Surrogate-model predictions for real and hypothetical materials

Task: estimate the ML-r2SCAN with HSE06 band edges result for Co on Ca's site in CaAl4O7 (C2/c) (in the growth that favours it most) (remark: further charges may be stable).
Answer: formation energy with Fermi level in mid gap 1.36 eV